ML estimates (not first-principles results).

Calculations on monoclinic Cd1 Cl5 In1 Mn1 (C2/c) with ML-r²SCAN+U+rVV10 yield a me* of 1.05 m_0. Calculations on monoclinic Ba1 Ca6 O21 P2 Sr9 (C2) with ML-r2SCAN yield a me* of 0.62 m_0. Calculations on cubic I6 Na2 Po1 (Fm-3m) with ML-r²SCAN+rVV10 yield a me* of 0.40 m_0. Calculations on rhombohedral sodium cobalt oxide (R-3m) with ML-r²SCAN+U yield a me* of 1.30 m_0. With ML-r²SCAN+U, we obtain for monoclinic Co6 F5 O7 (C2) a me* of 3.2 m_0. Calculations on triclinic O8 Ta1 Ti3 (P1) with ML-r²SCAN+U yield a me* of 3.5 m_0. Calculations on orthorhombic Cu1 Mg4 O5 (Immm) with ML-r²SCAN+U yield a me* of 4.1 m_0. Calculations on Ge2Si (P42/ncm) with ML-r2SCAN yield a me* of 0.260 m_0.